Machine-learning estimates, not calculations

ferroelectric orthorhombic hafnium(IV) oxide, Mg_Hf-Mo_Hf pair
functional: ML-predicted DFT-HSE06
remark: shallow levels aren't counted
(3+/2+) defect level above the top of the valence band: 0.41 eV

monoclinic ZrO2 in P21/c, Se on O's site next to interstitial Ni
functional: surrogate DFT-HSE06
remark: shallow levels aren't counted
(2+/+) defect level above the top of the valence band: 2.33 eV

alpha-aluminum(III) oxide in R-3c, Br_O-Sc_Al pair
functional: ML-estimated DFT-HSE06
remark: shallow levels aren't counted
(−/2−) defect level above the top of the valence band: 7.92 eV

diamond cubic elemental silicon, F_Si-N_i pair
functional: ML-predicted DFT-HSE06
remark: shallow levels aren't counted
(+/0) defect level above the top of the valence band: 0.74 eV